Estimates, from a fitted model

compound | ML-estimated Debye temperature θ_D [K]
Zr$_{3}$Pd = 255
HCd$_{3}$Ru$_{4}$O$_{12}$ = 399
YGe2B2 (space group P4/mbm) = 416
Nd$_{2}$Mn$_{3}$P$_{7}$Ag$_{9}$ = 250
trigonal Mn$_{3}$Hf$_{2}$Te$_{6}$ (space group P-31c) = 174
DyAl$_{3}$ = 402
Bi$_{1.01}$Sb$_{0.2}$Te$_{2}$ = 161
As$_{3}$CuHf$_{5}$ = 305
tetragonal LaNiAs$_{2}$ (space group P4/nmm) = 300
VTaSiCrMo = 439
Hf$_{0.49}$Y$_{0.51}$ = 222
Al$_{2}$CoCrO$_{6}$ = 696
BaSnRh = 186
ZrFeCo = 386
LiOs$_{2}$O$_{6}$ = 405
Zr3Cl7 = 257
Co$_{5}$Fe$_{5}$Pr$_{2}$Si$_{4}$ = 393
cubic Fe$_{2.63}$Al$_{0.138}$Cr$_{0.092}$O$_{4}$ (space group Fd-3m) = 554
NaFe$_{0.42}$Cu$_{0.58}$As = 249
orthorhombic MnSb$_{3}$Pt (space group Cmmm) = 203
Lu0.81Sc0.19MnSi = 358
Ce$_{0.9}$Pr$_{2.1}$AlN$_{0.95}$ = 263
CoMg2Te2 = 221
Ni0.9Nb0.1 = 429
Nb0.8Co0.97Fe0.03Sb = 364
Yb$_{0.075}$Sr$_{0.225}$Co$_{4}$Sb$_{12}$ = 301
Ba5Ga4Sb5 = 191
Sm4PtIn = 194
Sr$_{3}$Mn$_{2}$Si$_{3}$O$_{12}$ = 508
HfAl$_{0.96}$In$_{0.04}$Co$_{2}$ = 408
Al13Pt = 444
ErOs2 (space group P63/mmc) = 271